Surrogate-model predictions

CuAu3(110) covered by Ag3Sn(100) by ML-predicted r2SCAN+rVV10 → work of separation W_sep 2.1 J/m2
Pm-3m ZrRu(110) on I4/mmm MoSi2(110) by ML-predicted r2SCAN+rVV10 → work of separation W_sep 4.06 J/m2
YMg(110) covered by WB(001) by ML-predicted r2SCAN+rVV10 → work of separation W_sep 3.34 J/m2
Cu2ZnGeTe4(001) covered by ScSb(100) by ML-predicted r2SCAN+rVV10 (remark: this method failed a lab check: work of separation) → work of separation W_sep 1.16 J/m2
GdScO3(110) covered by Tc(0001) by ML-predicted r2SCAN+rVV10 (remark: this method failed a lab check: work of separation) → work of separation W_sep 1.65 J/m2
Ti2C(111) covered by Y2C(0001) by ML-predicted r2SCAN+rVV10 → work of separation W_sep 3.38 J/m2
Pm-3m HoMg(110) on C2/m Ga4GeO8(20-1) by ML-predicted r2SCAN+rVV10 (remark: this method failed a lab check: work of separation) → work of separation W_sep 2.01 J/m2
K(110) covered by NiGe(101) by ML-predicted r2SCAN+rVV10 → work of separation W_sep 1.19 J/m2